Estimates, from a fitted model

Columns: ML-estimated shear modulus [GPa]; ML-estimated coefficient of linear thermal expansion [10⁻⁶/K]; ML-estimated total thermal conductivity [W/(m K)]; ML-estimated bulk modulus [GPa]; ML-estimated Debye temperature [kelvins]
hexagonal RbGe2O (P6_3/mmc): 18 20.7 1.77 30.1 222
Mn2.43Fe0.47Ca0.0504Sr0.0696La1.98Si3O12: 56 8.6 2.52 129 488
DyGe2C2: 61 9.3 19.9 108 370
Zn0.93Sr0.07CO3: 49 12.6 2.69 120 521
MgSi2O5: 90 7.6 5.7 172 791
manganese aluminum oxide (Mn2AlO2): 68 10.8 6.3 130 518
Gd2W3O12: 34 7.0 2.34 73 295
Ta-Ti-Mo compound TaTiMo: 65 7.4 26.6 185 317
cubic vanadium silicide (VSi) (Fm-3m): 110 10.0 22.7 174 635
yttrium cobalt carbide (Y3CoC3): 64 8.7 3.67 121 430
Al-Pt compound Al1.06Pt2.94: 90 10.4 22.9 249 296
Sb2.4As1.6: 26 12.6 9.5 43.9 227
Sr3MnSb2O9: 61 9.9 2.37 136 416
chromium nickel oxide (CrNiO): 68 11.2 7.6 155 417
cubic F (Im-3m): 3.6 43.9 2.80 3.93 157
Tl-Cr-Co compound TlCrCo: 40 14.2 6.0 110 244